Machine-learning estimates for possibly hypothetical materials:

Compound & Theory & Remark & Unrelaxed W$_{sep}$ [J/m2] \\
\hline
crystalline WN on amorphous ZrO2 with 4.5 O/nm² between them & ML-r²SCAN & a learned potential made the glass & 4.2 \\
a-HfSiO$_4$–largely disordered ZrSc interface & ML-r²SCAN & a learned potential made the glass & 3.7 \\
a-HfO$_2$–crystalline AgCu interface & ML-r²SCAN & a learned potential made the glass & 0.6 \\
La3Bi on amorphous HfO2 & ML-r²SCAN & a learned potential made the glass & 2.9 \\
InNi on amorphous HfSiO4 & ML-r²SCAN & a learned potential made the glass & 0.3 \\
a-SiO$_2$–Co$_3$W interface & ML-r²SCAN & a learned potential made the glass & 1.1 \\
crystalline HfAlC2 on amorphous HfO2 & ML-r²SCAN & a learned potential made the glass & 3.3 \\
a-SiO$_2$–crystalline Ti$_3$Nb interface & ML-r²SCAN & a learned potential made the glass & 3.5 \\
a-HfSiO$_4$–crystalline OsRh interface, with 4.5 interfacial O atoms per nm² & ML-r²SCAN & a learned potential made the glass & 0.9 \\
a-SiO$_2$–Ir$_3$Co interface & ML-r²SCAN & a learned potential made the glass & 0.7 \\
a-ZrO$_2$–largely disordered CaCd interface & ML-r²SCAN & a learned potential made the glass & 3.2 \\
a-ZrO$_2$–RuGa interface & ML-r²SCAN & a learned potential made the glass & 1.2 \\
a-HfO$_2$–Mo$_3$Ti interface & ML-r²SCAN & a learned potential made the glass & 3.1 \\
a-Al$_2$O$_3$–Pt$_3$In interface & ML-r²SCAN & a learned potential made the glass & 1.1 \\
a-Al$_2$O$_3$–PtY interface, with 2 interfacial O atoms per nm² & ML-r²SCAN & a learned potential made the glass & 2.9 \\
a-ZrO$_2$–Be$_3$Mo interface & ML-r²SCAN & a learned potential made the glass & 3.3 \\